Approximate values: calculated results with some random noise added.

The table lists the approximate r²SCAN migration barrier (along [0 0 1]) for Co migration by the interstitial mechanism in ZrSiO4 (I41/amd, zircon-type, charge +3) (remark: At the highest saddle the closed shell isn't the lowest electronic state; If the spin changes on the way, to 4 unpaired electrons, the barrier in r2SCAN could be as low as 1.07 eV; If the spin changes on the way, to 4 unpaired electrons, the barrier in HSE06 could be as low as 0.86 eV; If the spin changes on the way, to 2 unpaired electrons, the barrier in r2SCAN in the smaller cell could be as low as 1.23 eV) as 2.06 eV.
Property: migration barrier (in all three dimensions); system: diffusion of the Al_Ti-Vac_Ti complex in titanium oxide TiO2 (#136, rutile, 5- charge state) (remark: The guest and the vacancy have formal charges of one sign, so they may repel, and be kept together only by the definition); approximate r²SCAN value: about 1.6 eV.
As for As hopping between interstitial positions in hafnium oxide HfO2 (#14, monoclinic, 3+ charge state), the migration barrier (along [1 0 1]) with approximate r²SCAN comes out at about 3.8 eV.
Here the migration barrier (along [0 1 0]) for C migration by the interstitial mechanism in Ga2O3 (C2/m, β-phase, charge 0) is given by approximate HSE as about 1.94 eV.
Going by approximate HSE, the migration barrier (in all three dimensions) for Be hopping between interstitial positions in calcium fluoride CaF2 (#225, fluorite-type, 2+ charge state) should be about 1.12 eV.
When Li hopping between interstitial positions in lanthanum aluminum oxide LaAlO3 (#167, rhombohedral, 1+ charge state) is treated with approximate r²SCAN, the migration barrier (in all three dimensions) is 1.1 eV.
The approximate HSE number for the migration barrier (within the (0 0 1) plane) of diffusion of the Te_Si-Vac_Si complex in SiC (#186, 4H, 2- charge state) is about 5.06 eV.
Turning to K hopping between interstitial positions in scandium oxide Sc2O3 (#206, bixbyite, 1+ charge state), the approximate r²SCAN migration barrier (in all three dimensions) amounts to about 1.8 eV.
According to approximate r²SCAN, the migration barrier (within the (0 0 1) plane) for Zr hopping between interstitial positions in SiC (#186, 4H, 4+ charge state) equals 1.91 eV.
